Machine-learning estimates, not calculations

{"formula": "Cr2AlC(0001) grown on PbSe(110)", "xc": "ML-estimated r2SCAN+rVV10", "remark": "this method failed a lab check: work of separation", "work of separation [J/m²]": 2.34}
{"formula": "Cr3Si(100) grown on Nb3Pt(100)", "xc": "ML-estimated r2SCAN+rVV10", "work of separation [J/m²]": 4.61}
{"formula": "I4/mmm XeF2(101) on I-43m Li3NbO4(110)", "xc": "ML-estimated r2SCAN+rVV10", "work of separation [J/m²]": 0.7}
{"formula": "Co2MnSn(100) grown on Sr3As4(110)", "xc": "ML-estimated r2SCAN+rVV10", "remark": "this method failed a lab check: work of separation", "work of separation [J/m²]": 2.38}
{"formula": "Pd5B2(100) grown on InS(010)", "xc": "ML-estimated r2SCAN+rVV10", "remark": "this method failed a lab check: work of separation", "work of separation [J/m²]": 1.7}
{"formula": "Zr5Si3(0001) grown on TbZn(111)", "xc": "ML-estimated r2SCAN+rVV10", "work of separation [J/m²]": 2.9}
{"formula": "Er(0001) grown on Pr2O2Te(101)", "xc": "ML-estimated r2SCAN+rVV10", "remark": "this method failed a lab check: work of separation", "work of separation [J/m²]": 1.35}
{"formula": "Sc3InN(100) grown on LaOF(001)", "xc": "ML-estimated r2SCAN+rVV10", "remark": "this method failed a lab check: work of separation", "work of separation [J/m²]": 1.34}